Estimated by a model fitted to DFT

{"compound": "alpha-SnO", "space_group": "P4/nmm", "system": "interstitial C next to interstitial H", "method": "ML-estimated HSE06", "pair binding energy for Fermi energy at mid-gap (energy released on pairing) [eV]": 0.67}
{"compound": "wurtzite GaN", "space_group": "P63mc", "system": "K on Ga's site next to Si on Ga's site", "method": "surrogate HSE06", "remark": "shallow levels aren't counted", "acceptor ionization energy (0/-) [eV]": 1.09}
{"compound": "w-aluminum nitride", "system": "Cl-Ge pair (Cl(N)–Ge(Al))", "method": "surrogate HSE06", "pair binding energy for Fermi energy at the conduction band edge (energy released on pairing) [eV]": 1.62}
{"compound": "β-Ga2O3", "space_group": "C2/m", "system": "W on Ga's site next to a vacancy of O", "method": "estimated HSE06", "pair binding energy for W(Ga)••• + V(O)•• -> (W(Ga)–V(O))••••• (energy released on pairing) [eV]": -1.85}
{"compound": "beryllia", "space_group": "P6₃mc", "system": "interstitial Ta diffusion, wurtzite, 3+ charge state", "method": "ML-r²SCAN", "migration barrier [eV]": 2.18}
{"compound": "calcium fluoride", "space_group": "Fm3̄m", "system": "interstitial Ge diffusion, fluorite-type, 4+ charge state", "method": "surrogate HSE06", "migration barrier [eV]": 2.38}
{"compound": "HfO2", "space_group": "Pca21", "system": "N on O's site next to interstitial K", "method": "ML-HSE06", "pair binding energy for N(O)′ + Kᵢ′ -> (N(O)–Kᵢ)′′ (energy released on pairing) [eV]": 0.12}
{"compound": "silicon", "space_group": "Fd3̄m", "system": "diffusion of Si-site Zr via Si vacancies, diamond-cubic, neutral charge state", "method": "ML-estimated HSE06", "migration barrier [eV]": 2.43}